Values estimated by a neural network for materials that may not exist.

We ran ML-r2SCAN+rVV10 on C16H18O6 (P-1) and found that its estimated volumetric deformation potential of the energy gap is 1.62 eV.

When Ca3F2(MoF4) (Cmc21) is calculated with ML-DFT-r2SCAN, the estimated volumetric deformation potential of the energy gap is -2.80 eV.

We ran ML-r2SCAN+rVV10 on C12H13N3O5 (P-1) and found that its estimated volumetric deformation potential of the energy gap is 1.19 eV.

We ran ML-DFT-r2SCAN on ThWO4(SeO3) (P21/c) and found that its estimated volumetric deformation potential of the energy gap is 1.39 eV.

When Na8SiAs4 (Pm-3m) is calculated with ML-r2SCAN+rVV10, the estimated volumetric deformation potential of the energy gap is -2.01 eV.

We ran ML-r2SCAN+U on ScVWO6 (C2/c) and found that its estimated volumetric deformation potential of the energy gap is 2.14 eV.

We ran ML-DFT-r2SCAN on Sr3Bi(LaO3)3 (R-3) and found that its estimated volumetric deformation potential of the energy gap is 0.35 eV.

When B4N2S3 (C2/m) is calculated with ML-DFT-r2SCAN, the estimated volumetric deformation potential of the energy gap is 2.59 eV.

We ran ML-r2SCAN+U on Na7Ti8Mn3Sb2O26 (C2/m) and found that its estimated volumetric deformation potential of the energy gap is 2.38 eV.

When Ni4SrTi5O15 (P4/mmm) is calculated with ML-DFT-r2SCAN, the estimated volumetric deformation potential of the energy gap is 0.70 eV.

When MgGaAlTe3S (P1) is calculated with ML-r2SCAN+rVV10, the estimated volumetric deformation potential of the energy gap is 1.35 eV.

When SrY2Te4 (Cmcm) is calculated with ML-r2SCAN+rVV10, the estimated volumetric deformation potential of the energy gap is 3.59 eV.

When BaNa8Sr3F16 (P21/c) is calculated with ML-DFT-r2SCAN, the estimated volumetric deformation potential of the energy gap is -4.84 eV.

When CaMg4S5 (C2/m) is calculated with ML-DFT-r2SCAN, the estimated volumetric deformation potential of the energy gap is 0.41 eV.

We ran ML-r2SCAN+rVV10 on CdCS3H6Br3 (C2/c) and found that its estimated volumetric deformation potential of the energy gap is 0.73 eV.

When Zn3PdO2(BO3)2 (C2/m) is calculated with ML-DFT-r2SCAN, the estimated volumetric deformation potential of the energy gap is -1.96 eV.

When ErTeF (P4/nmm) is calculated with ML-DFT-r2SCAN (remark: 4f levels left out), the estimated volumetric deformation potential of the energy gap is 2.90 eV.

When ErSeF (P4/nmm) is calculated with ML-DFT-r2SCAN (remark: 4f levels left out), the estimated volumetric deformation potential of the energy gap is 3.00 eV.

We ran ML-DFT-r2SCAN on AgCuVO4 (I-4) and found that its estimated volumetric deformation potential of the energy gap is 0.72 eV.

When RbTlSe3 (P21/c) is calculated with ML-DFT-r2SCAN, the estimated volumetric deformation potential of the energy gap is 0.68 eV.

When GaAsSe2S2 (C2) is calculated with ML-r2SCAN+rVV10, the estimated volumetric deformation potential of the energy gap is 3.11 eV.

We ran ML-DFT-r2SCAN on Na2Si3O7 (P21/c) and found that its estimated volumetric deformation potential of the energy gap is -3.77 eV.

When GeWF6 (R-3) is calculated with ML-r2SCAN+U, the estimated volumetric deformation potential of the energy gap is 0.57 eV.

When La2Sn2O3Se2 (Pmn21) is calculated with ML-DFT-r2SCAN, the estimated volumetric deformation potential of the energy gap is 3.03 eV.